Estimates from a network trained on simulations for real and hypothetical materials (not calculations)

We ran ML-r2SCAN on Ba2Rh5Sn4 in #69 and found that its interband ε2 (0.75 eV) is 37.9.
When LaCo2Si in #194 is calculated with ML-r2SCAN, the interband ε2 (0.75 eV) is 34.6.
When CaNi4Ga in #216 is calculated with ML-r2SCAN, the interband ε2 (0.75 eV) is 67.
When Sr2Pt5Sb4 in #69 is calculated with ML-r2SCAN, the interband ε2 (0.75 eV) is 38.6.
When Y2Ga6Sn in #164 is calculated with ML-r2SCAN, the interband ε2 (0.75 eV) is 78.
When In2Ni3 in Cmce is calculated with ML-r2SCAN, the interband ε2 (0.75 eV) is 51.
We ran ML-r2SCAN on Mg2PtPd2Zn5 in #127 and found that its interband ε2 (0.75 eV) is 64.
When Ca8Zn3Cu4Sn9Pd16 in #115 is calculated with ML-r2SCAN, the interband ε2 (0.75 eV) is 47.2.
We ran ML-r2SCAN on Th8PdAu4 in #166 and found that its interband ε2 (0.75 eV) is 81.
We ran ML-r2SCAN on ErRu2Sb2 in I4/mmm and found that its interband ε2 (0.75 eV) is 24.8.
We ran ML-r2SCAN on IrIn2 in #63 and found that its interband ε2 (0.75 eV) is 19.0.
We ran ML-r2SCAN+rVV10 on Au8Ir3PTe3 in #166 and found that its interband ε2 (0.75 eV) is 31.5.
When Ca2InSi2 in #127 is calculated with ML-r2SCAN, the interband ε2 (0.75 eV) is 23.5.
When NaScPd2 in #225 is calculated with ML-r2SCAN, the interband ε2 (0.75 eV) is 45.7.
When BaMgZn in #12 is calculated with ML-r2SCAN, the interband ε2 (0.75 eV) is 42.6.
We ran ML-r2SCAN on Zr3ScCu12Pd2 in #123 and found that its interband ε2 (0.75 eV) is 53.
When Mg4Ir2In5 in #10 is calculated with ML-r2SCAN, the interband ε2 (0.75 eV) is 83.
We ran ML-r2SCAN on Rh4AgAs5 in #123 and found that its interband ε2 (0.75 eV) is 38.0.
We ran ML-r2SCAN+rVV10 on Ce4Sb2PSe in #10 and found that its interband ε2 (0.75 eV) is 8.0.
When RhSr2Bi8 in C2/m is calculated with ML-r2SCAN+rVV10, the interband ε2 (0.75 eV) is 51.
We ran ML-r2SCAN on Ga4ZnSi4 in #12 and found that its interband ε2 (0.75 eV) is 21.4.
We ran ML-r2SCAN on SrPdAuB2 in I-4m2 and found that its interband ε2 (0.75 eV) is 22.7.
When BaYMg5As2Pd2Au6 in #146 is calculated with ML-r2SCAN, the interband ε2 (0.75 eV) is 34.3.
When CrNi2InC in #123 is calculated with ML-r2SCAN, the interband ε2 (0.75 eV) is 30.9.
When ScHfN in #187 is calculated with ML-r2SCAN, the interband ε2 (0.75 eV) is 30.6.
We ran ML-r2SCAN on Er8In9Ga3Cu4 in #156 and found that its interband ε2 (0.75 eV) is 38.5.
We ran ML-r2SCAN on Y2Ir3Si4 in #64 and found that its interband ε2 (0.75 eV) is 40.1.
When Sc2Au2Ge3 in #63 is calculated with ML-r2SCAN, the interband ε2 (0.75 eV) is 35.6.
When Sc2PdSi in P21/m is calculated with ML-r2SCAN, the interband ε2 (0.75 eV) is 38.3.
When ZrTiAl2Rh4 in #174 is calculated with ML-r2SCAN, the interband ε2 (0.75 eV) is 34.1.
We ran ML-r2SCAN on TbPrB24 in #119 and found that its interband ε2 (0.75 eV) is 10.2.
We ran ML-r2SCAN on YCo2SiN in #63 and found that its interband ε2 (0.75 eV) is 36.1.